Machine-learning estimates, not calculations

{"formula": "HfO2", "sg": "Pca21", "case": "O substituting for Hf in the first coordination shell of the Cd-on-Hf substitution", "xc": "surrogate HSE06", "energy released by the reaction Cd_Hf(-2) + O_Hf(+1) → Cd_Hf–O_Hf(-1) [eV]": 0.92}
{"formula": "zinc-blende SiGe", "case": "As_Ge substitutional defect in the first coordination shell of a single Be interstitial, an ordered alloy", "xc": "ML-estimated HSE06", "binding energy with the Fermi level at the conduction band's bottom [eV]": 0.22}
{"formula": "Y2O3", "sg": "Ia-3", "case": "Co(i)(+2), bixbyite", "xc": "ML-predicted r2SCAN", "energy barrier for diffusion (excluding formation) [eV]": 1.07}
{"formula": "zinc-blende ZnSe", "case": "Se-site C with an adjacent Se vacancy with charge -2", "xc": "surrogate HSE06", "energy barrier for diffusion (excluding formation) [eV]": 2.35}
{"formula": "bixbyite In2O3", "case": "W_In substitutional defect immediately neighbouring one Ba atom in place of a host In atom", "xc": "ML-estimated HSE06", "binding energy at E_F = mid-gap [eV]": 1.31}
{"formula": "α-quartz SiO2", "case": "P_O-Zr_Si pair", "xc": "ML-predicted HSE06", "remark": "shallow levels aren't counted", "ε(+3/+2) above the valence band maximum [eV]": 1.16}
{"formula": "zinc-blende GaP", "sg": "F-43m", "case": "one O atom in place of a host P atom and the Y_Ga substitutional defect on neighbouring sites", "xc": "ML-estimated HSE06", "charge-conserving binding energy for O_P(0) + Y_Ga(0) → O_P–Y_Ga(0) [eV]": 1.03}
{"formula": "zinc-blende GaSb", "case": "Nb_Ga bound to a nearest-neighbour Ga vacancy with charge 0", "xc": "ML-estimated r2SCAN", "migration enthalpy [eV]": 1.77}